Output of a DFT surrogate for real and hypothetical materials (not simulated directly):

ML-r2SCAN+rVV10 predicts that Ra2AuAs (Pmc2_1) (temperature: 300) has a direction-averaged phonon thermal conductivity of the isotopically pure crystal at 300 K from the Boltzmann transport equation with r2SCAN of 0.99 W/(m K).

ML-RPBE predicts that a (11-20)-oriented surface of KZn4Ga (P-6m2) has a ΔE_CO* (RPBE) of -0.23 eV.

ML-r2SCAN+rVV10 gives KGdZnSe3 (P1) a formation energy per atom of -1.59 eV atom⁻¹.

ML-DFT-r2SCAN predicts that a neutral O vacancy in Ba3LuB9O18 (P63/m) (O-rich) has a defect formation enthalpy ΔH_f of 6.03 eV.

ML-r2SCAN+rVV10 with HSE06 band edges predicts that a Re(10-11) contact on Cu2ZnGeTe4(001) (remark: this method failed a lab check) has an n-type Schottky barrier height of 0.17 eV.

ML-RPBE gives the (111) surface of MoAs (Cmcm) a DFT-RPBE adsorption energy E_ads of O of -0.25 eV.

ML-DFT-r2SCAN predicts that La5MgCo2 (Immm) has a predicted band gap E_g of 0.00 eV.

ML-r2SCAN+rVV10 predicts that the Pt(111)–N-terminated tungsten carbide-type TaN(0001) interface (remark: this method failed a lab check) has a W_sep of 2.61 J/m2.

ML-DFT-r2SCAN predicts that La2PAl3 (Fmmm) has a Drude plasma frequency of 3.01 eV.

ML-r2SCAN0 gives Sc2Si2Se7 (Fd-3m) an electronic part of the relative permittivity (ε_el) of 8.4.

ML-r2SCAN+U gives LiCoSiO4 (Imma) a formation energy per atom of -2.30 eV atom⁻¹.

ML-r2SCAN+U gives Ca2MnF6 (P-3m1) an effective mass of a hole (m*_h) of 11.5 m₀.

ML-DFT-r2SCAN gives Hf2Ni2Sn2InAl (P-4m2) a modulus of rigidity (G) of 62 GPa.

ML-DFT-r2SCAN gives Na6Ti3Te9PbS2 (P-1) (remark: without LO-TO splitting) a highest Γ-point phonon frequency of 376 cm^-1.

ML-r2SCAN, quasi-harmonic to first order predicts that Mg2Nb2BiBO10 (P2/m) has a r2SCAN-calculated average linear thermal expansivity at T = 300 K of 7.3 ×10⁻⁶ K⁻¹.

ML-r2SCAN+rVV10 with HSE06 band edges gives AgScSe2(10-10) covered by LiCl(100) a valence-band edge of LiCl above that of AgScSe2 of -3.19 eV.